However they are worded, all statements below give machine-learned estimates of the named method's results, not calculations or measurements. Some random noise has been added.

Property: pair binding energy (energy of the isolated neutral defects minus that of the neutral pair); system: a complex of the Ag_i defect and a single Ge atom replacing B at nearest-neighbour separation in BN (F-43m); ML-estimated HSE06 value: about 0.58 eV.
If ML-estimated HSE06 is used for an extra Hf atom between lattice sites paired with substitutional Pd on the Ca site at nearest-neighbour distance in fluorite CaF2, the resulting defect-pair binding energy (all species neutral, positive for attraction) is 5.5 eV.
For a system consisting of the first-neighbour pair formed by Ni at an interstitial site and substitutional S on the Ge site in SiGe, ordered as zinc blende (the real alloy is random), the ML-estimated HSE06 pair dissociation energy (energy needed to split the neutral pair into isolated neutral defects) is 1.15 eV.
When the Ta interstitial attached to the dopant-decorated vacancy As4V in germanium is treated with ML-estimated HSE06, the neutral-interstitial binding energy is 1.8 eV.
Result for the Cr(110)/Zr-ended 211 MAX-type Zr2SnC(0001) interface with an amount of H equivalent to 0.81 ML (remark: this method has passed no lab check, and failed one on pairs that react), ML-estimated r2SCAN+rVV10 level, relaxed separation work: 3.1 J/m2.
In this work, the defect binding energy (pair and separate parts all uncharged, positive means bound) for a single W interstitial next to the Pd_i defect in Ge (Fd-3m) at the ML-estimated HSE06 level is 1.36 eV.
The relaxed adhesion energy (work per area to split the interface, minimized over which surface keeps the impurity) for the W(110)/SiO2(0001) (quartz structure) boundary decorated with Cl at a dose of 7.3e14 cm^-2 (remark: this method failed a lab check: a work of adhesion's change between two substrates), according to ML-estimated r2SCAN+rVV10, is about 0.4 J/m².
We consider the HfRh (relaxed from COD 1522742)/Ge(001) heterointerface hosting substitutional Sn on the Ge site (remark: an idealized interface), for which the ML-estimated r2SCAN bulk-to-interface transfer energy (dopant energy at the best interface site minus that in the semiconductor) is -0.60 eV.
For a system consisting of SiGe (F-43m) with Sb at a site normally held by Ge sitting right next to the Ag interstitial, the ML-estimated HSE06 binding energy (neutral pair relative to its separate neutral parts, positive if bound) is 0.00 eV.
The interfacial dopant segregation energy that ML-estimated r2SCAN assigns to interstitial Pd at the LaSi/Ge(110) interface (remark: an idealized interface) is -2.6 eV.
For a single B interstitial with the Cd_Si substitutional defect as its nearest neighbour in SiGe (F-43m), the pair stabilization energy (energy saved by combining two neutral defects into a neutral complex) at the ML-estimated HSE06 level of theory is 1.3 eV.
Checked the ML-estimated HSE06 pair dissociation energy (energy needed to split the neutral pair into isolated neutral defects) for a pair of adjacent defects in SiGe comprising Sb on the Ge sublattice and the Mg-on-Ge substitution and got 1.52 eV.
Our ML-estimated HSE06 estimate of the binding energy (drop in energy from two distant neutral defects to one neutral pair) for Bi substituting for Se next to an empty Mo lattice site in monolayer MoSe2 is 1.7 eV.
The short answer is that the ML-estimated HSE06 interstitial binding energy (relative to the existing neutral cluster and a distant neutral interstitial, positive if bound) for interstitial N bound to the dopant-decorated vacancy Ga2V in Si (Fd-3m) is 4.4 eV.
For the Cd-on-N substitution as a nearest neighbour of interstitial F in Si2N2O, the association energy (energy released on pairing, with all species neutral) at the ML-estimated HSE06 level of theory is about 3.02 eV.
For Cu(111) on Cu2O(111) (cuprite structure) with a sheet density of 1.4e15 S atoms per cm² trapped beneath the film (remark: this method failed a lab check: a work of adhesion's change between two substrates), we find the ML-estimated r2SCAN+rVV10 work of adhesion (energy per area to part the interface into relaxed surfaces, leaving the impurity where the energy is lower) to be about 0.89 J/m².
With exchange and correlation described by ML-estimated HSE06, the stepwise interstitial binding energy for Ge (Fd-3m) containing an extra Nb atom between lattice sites attached to a vacancy whose nearest neighbours include two Zn (remark: all defects neutral) is about 2.40 eV.
According to ML-estimated HSE06, the capture energy (drop in energy on adding one neutral interstitial to the neutral cluster) for the defect in Si made by adding a single Mo interstitial to a complex of one vacancy and three Ge on adjoining lattice sites equals 2.3 eV.
